Values estimated by a neural network for materials that may not exist.

According to ML-DFT-r2SCAN, gadolinium pyrosilicate (space group Cc, No. 9) has an elastic stiffness constant C11 of 217 GPa.

According to ML-DD-r²SCANH with spin-orbit coupling, Ga8Te9S3 (space group Cmc21, No. 36) has a DD-r²SCANH Eg(min. direct) − Eg(fundamental) of 0.046 eV.

According to ML-r²SCAN shifted to the HSE06 gap, Zn2(OH)2IBr (space group P3m1) has a birefringence Δn at long wavelengths of 0.053.

According to ML-r²SCAN+rVV10, Cr9Rb2K4Se12S6 (space group Pmmn, No. 59) has a magnetization of 0.225 T.